K2CeF6 [Fm-3m, no. 225] by ML-r2SCAN meta-GGA -> shear modulus 11.2 GPa
As2Se3 (010)/RbHgF3 (110) by ML-r2SCAN+rVV10 with HSE06 band edges -> valence offset (film less substrate) 1.09 eV